Machine-learning estimates, not calculations

[ML-predicted HSE] monoclinic HfO2 in P21/c, Li on Hf's site next to W on Hf's site (remark: shallow levels aren't counted): (3-/4-) CTL below the CBM = 0.07 eV